compound & theory & remark & conduction-band offset ΔE$_{c}$ (insulator relative to the semiconductor) [eV] \\
\hline
amorphous Mg$_{0.6}$Hf$_{0.4}$O$_{0.85}$N$_{0.37}$/monolayer WS$_{2}$ heterojunction & ML-r²SCAN with hybrid band edges & a learned potential made the glass; this method failed a lab check & 2.3 \\
amorphous MgGeO2 on InP & ML-r²SCAN with hybrid band edges & a learned potential made the glass; this method failed a lab check & 1.6 \\
amorphous Al$_{0.9}$Zr$_{0.1}$O$_{1.55}$/GaN heterojunction & ML-r²SCAN with hybrid band edges & a learned potential made the glass; this method failed a lab check & 2.6 \\
amorphous Nb$_{0.5}$Y$_{0.5}$O$_{1.71}$Ca$_{0.19}$/monolayer WS$_{2}$ heterojunction & ML-r²SCAN with hybrid band edges & a learned potential made the glass; this method failed a lab check & 2.0 \\
amorphous Ti$_{0.8}$La$_{0.2}$O$_{1.9}$/InAs heterojunction & ML-r²SCAN with hybrid band edges & a learned potential made the glass; this method failed a lab check & 2.2 \\
amorphous LuNbO4 on GaN & ML-r²SCAN with hybrid band edges & a learned potential made the glass; this method failed a lab check & 1.1 \\
amorphous Y$_{0.7}$Al$_{0.3}$O$_{1.09}$N$_{0.27}$/GaN heterojunction & ML-r²SCAN with hybrid band edges & a learned potential made the glass; this method failed a lab check & 1.4 \\
amorphous P0.9Be0.1O2.35 on 4H-SiC & ML-r²SCAN with hybrid band edges & a learned potential made the glass; this method failed a lab check & 4.7 \\